Q: What does ML-r2SCAN + spin-orbit coupling give for As2Ba5O12S2 (Pm, No. 6)?
A: The hole-band spin splitting is 0.03 meV.

Task: estimate the ML-r2SCAN + spin-orbit coupling result for BaGeTe3 (P21/c, No. 14).
Answer: hole-band spin splitting 0.00 meV

Q: What does ML-r2SCAN + spin-orbit coupling give for ClH3NNa (Cmc21, No. 36)?
A: The hole-band spin splitting is 0.01 meV.

Q: What does ML-r2SCAN + spin-orbit coupling give for BaGa2ILiO8 (P-1, No. 2)?
A: The hole-band spin splitting is 0.00 meV.